Machine-learning estimates, not calculations

{"formula": "P2_1/c Pd7Se2(001) with an I4/m Zr5Te4(110) overlayer", "xc": "ML-predicted r2SCAN+rVV10", "W_sep [J m⁻²]": 1.82}
{"formula": "I4/mmm Na2HgO2(001) with a P4/nmm SrTiN2(001) overlayer", "xc": "ML-predicted r2SCAN+rVV10", "W_sep [J m⁻²]": 0.65}
{"formula": "Cmc2_1 Zn2PN3(100) with a F-43m ZnS(110) overlayer", "xc": "ML-predicted r2SCAN+rVV10", "W_sep [J m⁻²]": 0.66}
{"formula": "Pnma SrCaSn(001) with a Fm-3m Pt(111) overlayer", "xc": "ML-predicted r2SCAN+rVV10", "remark": "this method failed a lab check: work of separation", "W_sep [J m⁻²]": 2.87}
{"formula": "P63/mmc Ti(10-10) on Pm-3m ZrRh3(100)", "xc": "ML-predicted r2SCAN+rVV10", "W_sep [J m⁻²]": 5.67}
{"formula": "P-4m2 AlInAs2(112) [zincblende (110)] with a Fd-3m ZnGa2O4(110) overlayer", "xc": "ML-predicted r2SCAN+rVV10", "W_sep [J m⁻²]": 1.4}
{"formula": "Fd-3m Bi2Ru2O7(100) with an I4/mcm Ir3Si(001) overlayer", "xc": "ML-predicted r2SCAN+rVV10", "W_sep [J m⁻²]": 2.23}
{"formula": "Fd-3m LiGa(111) with an I4/mmm WSi2(001) overlayer", "xc": "ML-predicted r2SCAN+rVV10", "W_sep [J m⁻²]": 1.9}